{"compound": "MgGa16Cu3Au8", "space_group": "P4/m", "method": "ML-r2SCAN meta-GGA", "plasma energy [eV]": 5.39}
{"compound": "Mg2Zn7Ag14W", "space_group": "P-1", "method": "ML-r2SCAN meta-GGA", "plasma energy [eV]": 4.62}
{"compound": "La2NiP2", "space_group": "P63/mmc", "method": "ML-r2SCAN meta-GGA", "plasma energy [eV]": 1.75}
{"compound": "ordered Zr0.5Ti0.5VZn6", "space_group": "P-6m2", "method": "ML-r2SCAN meta-GGA", "plasma energy [eV]": 2.50}
{"compound": "Sr3Ta2InO9", "space_group": "P-3m1", "method": "ML-r²SCAN+U", "plasma energy [eV]": 2.08}
{"compound": "Ca2Ga3Mn4Sn", "space_group": "P-4m2", "method": "ML-r2SCAN meta-GGA", "plasma energy [eV]": 2.50}
{"compound": "LaMgAg4", "space_group": "F-43m", "method": "ML-r2SCAN meta-GGA", "plasma energy [eV]": 4.13}
{"compound": "Al2CrCuSi2Pd12", "space_group": "P1", "method": "ML-r2SCAN meta-GGA", "plasma energy [eV]": 2.94}
{"compound": "CuIr6P", "space_group": "R-3", "method": "ML-r2SCAN meta-GGA", "plasma energy [eV]": 4.13}
{"compound": "Y2VMoSi2C", "space_group": "Cm", "method": "ML-r²SCAN, from the Fermi surface", "direction-averaged plasma frequency [eV]": 2.40}
{"compound": "Ca8Ni9Ge4Rh3O6", "space_group": "Pccm", "method": "ML-r2SCAN meta-GGA", "plasma energy [eV]": 2.24}
{"compound": "BaSrPtIn", "space_group": "R3m", "method": "ML-r²SCAN+rVV10", "plasma energy [eV]": 3.17}